These calculated values have been blurred a little, so none is exact.

Applied to a Σ = 13 (134) rhodium grain boundary with O inserted into interstice 2, approximate r²SCAN (Ansatz, on a learned potential's structure, mesh ang: 32) gives the segregation energy per defect as about -1.49 eV.
Estimated binding energy (positive if they attract) (between neutral defects) for Zn on Cu's site next to interstitial H in Cu2O (Pn-3m) (approximate HSE06): about 1.0 eV.
Approximate r2SCAN energy relative to the main interface site (in place of Ga, in the first atomic layer of Al0.5Ga0.5As) for Mn_Al or Mn_Ga at the Al0.5Ga0.5As/GaAs(001) interface (1.56×10¹⁴ cm⁻²): about -0.01 eV.
Evaluating the segregation energy from the bulk for As for Si in plane 3 (site 1, with 4 Si as neighbours) at a contact of amorphous Ti0.33Si0.67 on Si, sample 4 with approximate HSE06 + SOC gives -0.68 eV.
The approximate r²SCAN with HSE06 band edges hole barrier for crystalline TiZrN2/a-ZrO2, interfacial oxygen 2 nm⁻² (remark: a learned potential made the glass; doubtful) is about 3.53 eV.
The approximate r²SCAN+rVV10 value of the work of separation for L12-ordered CuAu3(110) with a cubic PtAl(110) overlayer is about 3.2 J/m².
The approximate HSE06 prediction for the top of the highest hop in which the guest moves of Ta migration by the vacancy mechanism in HfO2 (P21/c, monoclinic, on Hf's site, paired with a vacancy of Hf, charge -3) is 3.6 eV.
Modelling the rhombohedral Bi2Se3(0001)/cubic Si(111) heterointerface with approximate r²SCAN+rVV10 with HSE06 band edges, one finds that the valence offset (film less substrate) is about 0.13 eV.
Here the hole barrier from the lower sheet into the upper for SnS on MoSe2 (remark: this method failed a lab check: barrier for holes) is given by approximate r²SCAN+rVV10 with HSE06 band edges as 0.03 eV.
With exchange and correlation described by approximate r²SCAN+rVV10 with HSE06 band edges, the hole barrier for the VSe2/1L α-In2Se3 (octahedral In down) contact (remark: this method failed a lab check: a barrier's change between two contacts, against spectra) is about 1.6 eV.
Next is the orthorhombic LaYO3(100)/cubic InP(110) heterointerface, where approximate r²SCAN+rVV10 with HSE06 band edges puts the conduction offset (film less substrate) at about 3.1 eV.
The approximate HSE06 number for the migration barrier (in all three dimensions) of Pd_i diffusion in cubic Ca1 F2 (Fm-3m, fluorite-type, q=+2, unpaired electrons: 2) (remark: r2SCAN's barrier changed by -0.37 eV from the smaller supercell to the larger, so it may not be converged in the cell's size) is 2.12 eV.
Q: What is the approximate r2SCAN binding energy (positive if they attract) (F_O(+1) + v_Hf(0) → F_O–v_Hf(+1)) for a F_O-V_Hf pair in zircon-type HfSiO4 (remark: the host may rearrange around F_O–v_Hf(+1))? A: 1.5 eV.
In this work, the binding energy (positive if they attract) (between neutral defects) for a Si_Zn-V_Zn pair in O1 Zn1 at the approximate HSE06 level is about 5.09 eV.
